crystal & theory & remark & static dielectric constant \\
\hline
non-crystalline W$_{0.21}$Si$_{0.17}$O$_{0.08}$H$_{0.54}$ (2.338 g/cc) & ML-r2SCAN & a learned potential made the glass & 11.1 \\
non-crystalline SrZrO$_x$N$_y$ (Sr:Zr = 60:40, O:N = 51:49) & ML-r2SCAN & a learned potential made the glass & 17.5 \\
amorphous Si79In15Ga6 oxide & ML-r2SCAN & a learned potential made the glass & 5.24 \\
amorphous Zn41Ga33Zr26 oxide & ML-r2SCAN & a learned potential made the glass & 15.5 \\
non-crystalline HfLaO$_x$N$_y$ (Hf:La = 75:25, O:N = 50:50) & ML-r2SCAN & a learned potential made the glass & 25.0 \\
non-crystalline Ge$_{0.33}$Te$_{0.44}$S$_{0.23}$ & ML-r2SCAN & a learned potential made the glass & 17.9 \\
non-crystalline Y$_{0.43}$Si$_{0.35}$Hf$_{0.16}$Sr$_{0.06}$O$_{1.725}$ & ML-r2SCAN & a learned potential made the glass & 12.7 \\
non-crystalline Si$_{0.63}$B$_{0.25}$Ba$_{0.07}$Ti$_{0.05}$O$_{1.805}$ & ML-r2SCAN & a learned potential made the glass & 4.82 \\
non-crystalline Ag$_{0.03}$Ge$_{0.12}$Sb$_{0.23}$Se$_{0.62}$ & ML-r2SCAN & a learned potential made the glass & 17.9 \\
amorphous P43La30Y27 oxide & ML-r2SCAN & a learned potential made the glass & 13.3 \\
non-crystalline BO$_x$N$_y$ (O:N = 28:72) & ML-r2SCAN & a learned potential made the glass & 5.41 \\
non-crystalline Si$_{0.72}$Zr$_{0.16}$B$_{0.12}$O$_{1.94}$ & ML-r2SCAN & a learned potential made the glass & 5.09 \\